ML estimates for materials that may not exist (not calculations)

trigonal Mg2TeO [#156]
functional: ML-r2SCAN+rVV10 shifted to the HSE06 gap
refractive index in the long-wavelength limit: 2.3

ScMo2Al [F-43m]
functional: ML-r²SCAN
spin polarization of the current: 6 %

Sb2O2(SO4)3 [Pna21]
functional: ML-r2SCAN shifted to the HSE06 gap
refractive index in the long-wavelength limit: 1.7

orthorhombic ordered Si2.5Sn2.5Os [#60]
functional: ML-r²SCAN
percentage of solar radiation absorbed by an opaque slab: 49 %